Rough figures, taken from calculations and perturbed at random

Task: estimate the approximate HSE06 result for the nearest-neighbour pair of the Sn_Si substitutional defect and one O atom in an interstitial position in α-quartz SiO2 (remark: the host may rearrange around Sn_Si–O_i(-1)).
Answer: energy released by the reaction Sn_Si(0) + O_i(-1) → Sn_Si–O_i(-1) 0.63 eV

Q: What does approximate HSE06 give for the Mg_Ti substitutional defect immediately neighbouring Mg at a site normally held by Ti in anatase TiO2 (remark: the host may rearrange around Mg_Ti–Mg_Ti(-1))?
A: The -1/-4 thermodynamic level (from VBM) is 1.52 eV.

Q: What does approximate HSE06 give for Hf_Ga + V_Ga complex [-2] in GaAs in F-43m (zinc-blende)?
A: The kinetic barrier to long-range diffusion (in all three dimensions) is 2.1 eV.

Q: What does approximate r2SCAN give for vacancy-mediated Al_Hf (V_Hf partner) [-5] in HfO2 in P21/c (monoclinic) (remark: The guest and the vacancy have formal charges of one sign, so they may repel, and be kept together only by the definition)?
A: The migration barrier (along [0 0 1]) is 2.32 eV.

Task: estimate the approximate HSE06 result for substitutional Ta on the Hf site and N substituting for O side by side in HfZrO4 in Pc (an ordered alloy).
Answer: E_B (neutral) 3.2 eV

Q: What does approximate HSE06 give for an O atom at an interstitial site beside interstitial H in crystalline InGaZnO4, with Ga and Zn ordered in rows?
A: The pair binding energy (H_i(+1) + O_i(0) → H_i–O_i(+1)) is 0.32 eV.

Q: What does approximate HSE06 give for H at an interstitial site and Zn on the Sn sublattice side by side in rutile SnO2?
A: The binding energy in the neutral charge state is 3.32 eV.

Q: What does approximate HSE06 give for a zirconium atom occupying a gallium site beside a Ca_Ga substitution in β-Ga2O3?
A: The energy lowering upon pairing, Ca_Ga(0) + Zr_Ga(+1) → Ca_Ga–Zr_Ga(+1) is 0.07 eV.

Task: estimate the approximate HSE06 result for Ga replacing an Al atom paired with a missing N atom in wurtzite AlN in P63mc.
Answer: transition level below conduction band (0/-1) 0.83 eV

Task: estimate the approximate HSE06 result for P on the C site beside N replacing a C atom in 4H-SiC.
Answer: association energy for N_C(+1) + P_C(+1) + 2 e⁻ → N_C–P_C(0) 0.66 eV

Task: estimate the approximate HSE06 result for the nearest-neighbour configuration of H at an interstitial site and a single Ge atom replacing Si in silicon.
Answer: association energy for Ge_Si(0) + H_i(+1) → Ge_Si–H_i(+1) 0.19 eV

Q: What does approximate HSE06 give for a vacant W site immediately neighbouring N substituting for Se in 2H-WSe2 in P63/mmc (remark: N_Se–v_W(0) is lower with its parts further apart; at or just beyond a band edge in HSE06)?
A: The +1/0 level, VBM-referenced is -0.17 eV.

Task: estimate the approximate HSE06 result for the nearest-neighbour pair of substitutional F on the O site and substitutional Li on the Zn site in wurtzite ZnO (remark: Li_Zn probably holds its hole too weakly here).
Answer: binding energy (positive if they attract) (F_O(+1) + Li_Zn(-1) → F_O–Li_Zn(0)) 0.73 eV

Q: What does approximate HSE06 give for a complex of N on the S site and a W vacancy in bulk 2H-WS2?
A: The binding energy (positive if they attract) (N_S(-1) + v_W(0) → N_S–v_W(-1)) is -0.01 eV.

Task: estimate the approximate HSE06 result for the C_N-C_Si pair in beta-Si3N4.
Answer: binding energy in the neutral charge state 0.97 eV

Task: estimate the approximate HSE06 result for the nearest-neighbour pair of an interstitial H atom and a vacancy left by a missing C atom in diamond (C).
Answer: fixed-charge binding energy for v_C(-1) + H_i(0) → v_C–H_i(-1) 5.46 eV

Q: What does approximate HSE06 give for the N vacancy with one Be atom in place of a host B atom as its nearest neighbour in h-BN in P63/mmc?
A: The binding energy (positive if they attract) (Be_B(-1) + v_N(+1) → Be_B–v_N(0)) is 2.69 eV.

Task: estimate the approximate r2SCAN result for Ta interstitial in the +2 charge state in BeO in P63mc (wurtzite, unpaired electrons: 1).
Answer: migration barrier (within the (0 0 1) plane) 1.96 eV

Task: estimate the approximate HSE06 result for the C_O-Nb_Zr complex in monoclinic ZrO2 in P21/c (remark: C_O–Nb_Zr(+7) may not be converged; the host may rearrange around C_O–Nb_Zr(+5); C_O–Nb_Zr(+5) may not be converged).
Answer: +7/+5 level, VBM-referenced 2.26 eV

Task: estimate the approximate HSE06 result for La occupying one Ca site directly beside one La atom in place of a host Ca atom in fluorite CaF2.
Answer: energy released by the reaction La_Ca(0) + La_Ca(+1) → La_Ca–La_Ca(+1) 0.27 eV

Task: estimate the approximate HSE06 result for a complex of one Ca atom in place of a host Al atom and C on the O sublattice at nearest-neighbour separation in α-Al2O3.
Answer: binding energy (positive if they attract) (Fermi level at mid-gap) 0.01 eV

Q: What does approximate HSE06 give for Te on Sb's site next to a vacancy of Ga in GaSb-I?
A: The transition level above valence band (0/-1) is 0.19 eV.

Task: estimate the approximate HSE06 result for a complex of a N_O substitution and substitutional N on the O sublattice in ZrSiO4 in I41/amd.
Answer: energy of the +1/0 transition below the conduction band bottom 4.16 eV

Task: estimate the approximate HSE06 result for the Al_Ge-Si_Ge pair in rutile GeO2 in P42/mnm.
Answer: binding energy associated with Al_Ge(-1) + Si_Ge(0) → Al_Ge–Si_Ge(-1) 0.27 eV

Task: estimate the approximate HSE06 result for a nearest-neighbor pair of an extra, interstitial F atom and In in place of one Ga atom in wurtzite GaN (remark: In_Ga–F_i can rearrange into a lower defect; F_i can rearrange into a lower defect).
Answer: binding energy (positive if they attract) (between neutral defects) 0.15 eV

Q: What does approximate r2SCAN give for migration of interstitial In in ZnS in F-43m (zinc-blende, charge +3) (remark: In r2SCAN a form with the displaced host atom further from the guest, or the host further rearranged, lies up to 0.3 eV below the lowest compact form)?
A: The migration barrier (in all three dimensions) is 1.76 eV.

Task: estimate the approximate HSE06 result for F on O's site next to Ga on Sn's site in tetragonal SnO.
Answer: depth of the +2/0 level below the CBM 0.55 eV

Q: What does approximate HSE06 give for boron on the magnesium site next to a Li_Mg substitution in rock-salt MgO?
A: The binding energy of the pair in charge state 0 is 1.05 eV.

Task: estimate the approximate r2SCAN result for Si_Pt bound to a nearest-neighbour Pt vacancy in Pt (fcc) (remark: The final single points moved r2SCAN's barrier by -0.10 eV, so it depends on the k-points, or on which electronic state a run finds).
Answer: migration barrier (in all three dimensions) 0.51 eV

Q: What does approximate HSE06 give for F at an interstitial site and the Si monovacancy side by side in SiGe, ordered as zinc blende (the real alloy is random) (remark: v_Si–F_i(-2) can rearrange into a lower defect; F_i can rearrange into a lower defect)?
A: The complex binding energy, v_Si(-1) + F_i(-1) → v_Si–F_i(-2) is 0.81 eV.

Task: estimate the approximate HSE06 result for Ta on Mo's site next to a vacancy of Mo in 2H-MoS2 in P63/mmc (remark: Ta_Mo–v_Mo(-3) may not be converged).
Answer: depth of the -2/-3 level below the CBM 0.73 eV

Q: What does approximate r2SCAN give for O_int in TiN in Fm-3m (rock-salt)?
A: The migration barrier (in all three dimensions) is 1.56 eV.